Surrogate-model predictions for real and hypothetical materials (not simulated directly):

non-crystalline 68Al2O3-32Nb2O5 (mol%) by ML-DFT-r2SCAN (remark: a learned potential made the glass) -> εs 12.9
non-crystalline Y91O9 (ρ = 2.470 g/cm³) by ML-DFT-r2SCAN (remark: a learned potential made the glass) -> εs 16.3
non-crystalline 86.7SiO2-7.1SnO2-4.1HfO2-2In2O3 (mol%) by ML-DFT-r2SCAN (remark: a learned potential made the glass) -> εs 4.79
amorphous Al79Ti21 oxide by ML-DFT-r2SCAN (remark: a learned potential made the glass) -> εs 11.7
amorphous Si68Al16Zr10B6 oxynitride with 35% N by ML-DFT-r2SCAN (remark: a learned potential made the glass) -> εs 7.24
non-crystalline 38.3Ta2O5-43.8MgO-18Nb2O5 (mol%) by ML-DFT-r2SCAN (remark: a learned potential made the glass) -> εs 17.6
amorphous Zn63Ga20Se17 oxide by ML-DFT-r2SCAN (remark: a learned potential made the glass) -> εs 12.0
non-crystalline 22.7Al2O3-35.6HfO2-22.1ZrO2-19.6TeO2 (mol%) by ML-DFT-r2SCAN (remark: a learned potential made the glass) -> εs 15.4
non-crystalline Si0.76Ti0.24O0.225N1.183 by ML-DFT-r2SCAN (remark: a learned potential made the glass) -> εs 11.6
amorphous Ge41Sb26Te21S12 by ML-DFT-r2SCAN (remark: a learned potential made the glass) -> εs 31.4
non-crystalline 52ZnO-35SnO2-13Ga2O3 (mol%) by ML-DFT-r2SCAN (remark: a learned potential made the glass) -> εs 13.8
amorphous Hf61Mg16La12Sr11 oxide by ML-DFT-r2SCAN (remark: a learned potential made the glass) -> εs 18.0
non-crystalline 57.8GeO2-20.5Ga2O3-21.7WO3 (mol%) by ML-DFT-r2SCAN (remark: a learned potential made the glass) -> εs 7.6
non-crystalline 53.1HfO2-19.7Al2O3-16.3Ta2O5-10.9ZrO2 (mol%) by ML-DFT-r2SCAN (remark: a learned potential made the glass) -> εs 16.4
amorphous Sn66Zn25Ga9 oxide by ML-DFT-r2SCAN (remark: a learned potential made the glass) -> εs 14.4
non-crystalline 79Y2O3-12Sc2O3-9In2O3 (mol%) by ML-DFT-r2SCAN (remark: a learned potential made the glass) -> εs 18.3
non-crystalline Ge55Si13Se32 by ML-DFT-r2SCAN (remark: a learned potential made the glass) -> εs 17.6
amorphous N93La4Nb3 oxide by ML-DFT-r2SCAN (remark: a learned potential made the glass) -> εs 7.9
non-crystalline Te28In42Se30 by ML-DFT-r2SCAN (remark: a learned potential made the glass) -> εs 19.6
non-crystalline 69.5SnO2-18.9Ga2O3-8.5ZnO-3In2O3 (mol%) by ML-DFT-r2SCAN (remark: a learned potential made the glass) -> εs 13.9
non-crystalline Si52C44H4 (ρ = 2.543 g/cm³) by ML-DFT-r2SCAN (remark: a learned potential made the glass) -> εs 12.8
non-crystalline 44.4Al2O3-51.9GeO2-3.7Y2O3 (mol%) by ML-DFT-r2SCAN (remark: a learned potential made the glass) -> εs 9.2
non-crystalline 61HfO2-22BaO-17TiO2 (mol%) by ML-DFT-r2SCAN (remark: a learned potential made the glass) -> εs 17.5
non-crystalline Bi0.59Mg0.41O0.788N0.338 by ML-DFT-r2SCAN (remark: a learned potential made the glass) -> εs 20.8